Estimates for ideal, clean interfaces

[estimated r2SCAN+rVV10] Ir(111)/X1 oxyorthosilicate-type La2SiO5(100) (remark: this method failed a lab check: a work of adhesion's change between two substrates): work of separation = 1.09 J/m²
[estimated r2SCAN+rVV10] CdO(100) (Fm-3m)/CaO(100) (Fm-3m): work of separation = 2 J/m²
[estimated r2SCAN+rVV10] LaAlO3(10-11) (R-3c)/GeF2(101) (P2_12_12_1): work of separation = 1.32 J/m²
[estimated r2SCAN+rVV10] K2S(110) (Fm-3m)/HfO2(010) (Pbca): work of separation = 0.87 J/m²
[estimated r2SCAN+rVV10] CuI(11-20) (P6_3mc)/CaZn2As2(0001) (P-3m1): work of separation = 0.4 J/m²
[estimated r2SCAN+rVV10] La(100) (Fm-3m)/HfO2(10-1) (P2_1/c) (remark: this method failed a lab check: work of separation): work of separation = 1.72 J/m²
[estimated r2SCAN+rVV10] HfSi2(001) (Cmcm)/CuTe(001) (Pmmn): work of separation = 0.57 J/m²
[estimated r2SCAN+rVV10] NdGa2(10-11) (P6/mmm)/PrCd(100) (Pm-3m): work of separation = 2.29 J/m²
[estimated r2SCAN+rVV10] Pa-3 PdSb2(111) on P63/mmc Ta2GaC(0001): work of separation = 3.23 J/m²
[estimated r2SCAN+rVV10] TaSb2(10-1) (C2/m)/Hf3Te2(001) (I4/mmm): work of separation = 0.4 J/m²
[estimated r2SCAN+rVV10] Be(10-11) (P6_3/mmc)/IrGe(011) (Pnma): work of separation = 2.92 J/m²
[estimated r2SCAN+rVV10] BAs(110) (F-43m)/NaErS2(10-14) (R-3m): work of separation = 0.4 J/m²
[estimated r2SCAN+rVV10] Fm-3m LaTe(100) on P63/mmc AuSn(10-11): work of separation = 1.42 J/m²
[estimated r2SCAN+rVV10] VRh3(100) (Pm-3m)/Li2CN2(101) (I4/mmm) (remark: this method failed a lab check: work of separation): work of separation = 0.78 J/m²
[estimated r2SCAN+rVV10] P4/mmm NbIr(110) on P63/mmc Ti2GaC(0001): work of separation = 5.08 J/m²
[estimated r2SCAN+rVV10] P-3m1 Co2AlSi2(11-20) on Fm-3m Ni(111): work of separation = 4.31 J/m²
[estimated r2SCAN+rVV10] Ce(001)/X1 oxyorthosilicate-type La2SiO5(100) (remark: this method failed a lab check: a work of adhesion's change between two substrates): work of separation = 1.22 J/m²
[estimated r2SCAN+rVV10] Ta2Si(101) (I4/mcm)/Mo2GaC(0001) (P6_3/mmc): work of separation = 4.94 J/m²
[estimated r2SCAN+rVV10] Fm-3m LaH2(111) on I41md NbAs(103): work of separation = 2.1 J/m²
[estimated r2SCAN+rVV10] R-3m GeSb2Te4(0001) on P63/mmc SrAgP(0001): work of separation = 0.92 J/m²
[estimated r2SCAN+rVV10] SnO2(100) (P4_2/mnm)/BaSrTi2O6(100) (I4mm) [perovskite (110)]: work of separation = 2.01 J/m²
[estimated r2SCAN+rVV10] InP(110) (F-43m)/AgAlSe2(101) (I-42d): work of separation = 0.54 J/m²
[estimated r2SCAN+rVV10] BaNb4O6(001) (P4/mmm)/Ge2As2Te5(0001) (P-3m1) (remark: this method failed a lab check: work of separation): work of separation = 0.72 J/m²
[estimated r2SCAN+rVV10] As(0001) (R-3m)/SnSb2Te4(0001) (R-3m) (remark: this method failed a lab check: work of separation): work of separation = 0.26 J/m²